Machine-learning estimates, not calculations

ML-r2SCAN+rVV10 predicts that cubic CuAu3(111) grown on hexagonal MoN(11-20) has an ideal work of separation of 2.61 J/m².

ML-r2SCAN+rVV10 gives I4/mmm TiGa3(112) on Pm-3m HoRh(110) an ideal work of separation of 2.7 J/m².

ML-r2SCAN+rVV10 gives Pt3Sn(111) on top of TaN-terminated Ta2N(11−21) (remark: this method has passed no lab check, and failed one on pairs that react) an ideal work of separation of 3.94 J/m².

ML-r2SCAN+rVV10 predicts that rhombohedral RhF3(01-12) grown on monoclinic Ta2O5(100) has an ideal work of separation of 1.47 J/m².

ML-r2SCAN+rVV10 gives cubic HfIr3(111) grown on trigonal SrMg2As2(0001) (remark: this method failed a lab check: work of separation) an ideal work of separation of 2.08 J/m².

ML-r2SCAN+rVV10 predicts that cubic TiRu(111) grown on rhombohedral Ga2O3(01-12) (remark: this method failed a lab check: work of separation) has an ideal work of separation of 3.17 J/m².

ML-r2SCAN+rVV10 gives cubic NbN(100) grown on tetragonal Ni3P(110) an ideal work of separation of 2.43 J/m².

ML-r2SCAN+rVV10 gives P-3m1 Ti2O(01-11) on P63/mmc AuSn(0001) an ideal work of separation of 2.66 J/m².